# Output of a DFT surrogate for possibly hypothetical materials

- ErCr3(CoO3)4 (R32), at 300 K: ML-r²SCAN+U κ_lat without phonon-isotope scattering 12.5 W/m·K
- iridium containing dissolved boron at 500 kelvin: ML-r2SCAN meta-GGA segregation free energy at grain boundaries (ΔF_seg) -1.69 eV
- Ti (P6_3/mmc), dilute Ru impurity: ML-r2SCAN meta-GGA E_sol relative to the pure solute element -0.23 eV
- Ba2NiWO6 (P-1): ML-r2SCAN meta-GGA (remark: without LO-TO splitting) highest optical phonon frequency at Γ 828 1/cm
- FeCo6Ga (Fmmm), (Fe_Ga + Ga_Fe) defect complex, charge: 0: ML-r2SCAN meta-GGA energy required to interchange two atoms on nearby lattice sites -0.12 eV
- CuMgGe3N5 (P2_1): ML-r²SCAN+rVV10 (remark: without LO-TO splitting) highest optical phonon frequency at Γ 847 1/cm
- CeCr2PN (Cmcm): ML-r2SCAN meta-GGA plasma energy ħω_p (r2SCAN) 1.52 eV
- a-B0.8Hf0.2O1.37P0.15 on 4H-SiC: ML-r²SCAN with hybrid band edges (remark: a learned potential made the glass; this method failed a lab check) band offset CBM(B0.8Hf0.2O1.37P0.15) − CBM(4H-SiC) 2.79 eV
- InAlP2 (I-42d), Mg_In, Δμ at the growth limit of lowest defect ΔH_f: ML-r²SCAN with HSE06 band edges (remark: further charges may be stable) midgap formation energy 0.32 eV
- In0.25Ga0.75As0.375P0.625/Al0.8125Ga0.1875As0.6875P0.3125 interface, coherently strained to (110)-oriented GaAs: ML-HSE06 + SOC (remark: this method failed a lab check) band offset VBM(In0.25Ga0.75As0.375P0.625) − VBM(Al0.8125Ga0.1875As0.6875P0.3125) 0.31 eV
- NaUF6 (R-3c): ML-r²SCAN+U incompressibility 19.7 GPa
- In2FeNi2Ru3O10(0001) surface (R-3m): ML-r2SCAN meta-GGA H2O adsorption energy (r2SCAN) -0.97 eV